Approximate values from a learned model for known or invented materials.

rhombohedral SrZn4 (R-3m) by ML-r2SCAN => cohesive energy of the solid 1.70 eV per atom
tetragonal Fe3Ti2Pu (P4/mmm) by ML-r2SCAN => cohesive energy of the solid 4.48 eV per atom
Zr3IrPt2Ga3 (P-62m) by ML-r2SCAN => cohesive energy of the solid 5.93 eV per atom
orthorhombic NdAl3Ti2 (Pmm2) by ML-r2SCAN => cohesive energy of the solid 4.44 eV per atom
monoclinic WPb3Se3S3 (C2) by ML-r2SCAN+rVV10 => cohesive energy of the solid 4.03 eV per atom
tetragonal Hf4Ti2Y (I4/mmm) by ML-r2SCAN => cohesive energy of the solid 5.51 eV per atom
tetragonal Sb2Al7Si (P-4m2) by ML-r2SCAN => cohesive energy of the solid 3.46 eV per atom
rhombohedral PtLa8P3Te4 (R-3m) by ML-r2SCAN+rVV10 => cohesive energy of the solid 5.60 eV per atom
tetragonal PtTa2MoN (P4/mmm) by ML-r2SCAN => cohesive energy of the solid 7.12 eV per atom
trigonal ordered LiAg3Se1.5S0.5 (P-3m1) by ML-r2SCAN+rVV10 => cohesive energy of the solid 3.16 eV per atom
cubic YSr3AsSe3 (I-43m) by ML-r2SCAN+rVV10 => cohesive energy of the solid 4.79 eV per atom
KTlBr4 (P212121) by ML-r2SCAN => cohesive energy of the solid 2.44 eV per atom
Zr4Mg3Co2 (P2/m) by ML-r2SCAN => cohesive energy of the solid 4.24 eV per atom
triclinic ordered Cs0.8K1.2Mg2S2O (P-1) by ML-r2SCAN+rVV10 => cohesive energy of the solid 3.83 eV per atom
rhombohedral GeSb2S4 (R-3m) by ML-r2SCAN => cohesive energy of the solid 3.20 eV per atom
monoclinic Sn2Zr2Zn (P21/m) by ML-r2SCAN => cohesive energy of the solid 4.25 eV per atom
tetragonal BaRb5CsSi8O20 (P-4m2) by ML-r2SCAN => cohesive energy of the solid 5.73 eV per atom
rhombohedral Ti5Sc3Mg4Se16 (R-3m) by ML-r2SCAN => cohesive energy of the solid 4.46 eV per atom
monoclinic ordered Sr2.5Ca2.5Sb2O2 (Cc) by ML-r2SCAN+rVV10 => cohesive energy of the solid 4.54 eV per atom
trigonal V2ZrC3 (P-3m1) by ML-r2SCAN => cohesive energy of the solid 6.90 eV per atom
orthorhombic Ta2NaO4 (Imm2) by ML-r2SCAN => cohesive energy of the solid 6.69 eV per atom
monoclinic PtTl4C2I2 (C2/m) by ML-r2SCAN+rVV10 => cohesive energy of the solid 3.95 eV per atom
monoclinic IrSi2Te5 (P21/m) by ML-r2SCAN+rVV10 => cohesive energy of the solid 3.87 eV per atom
hexagonal YGaCdSe (P63mc) by ML-r2SCAN+rVV10 => cohesive energy of the solid 3.88 eV per atom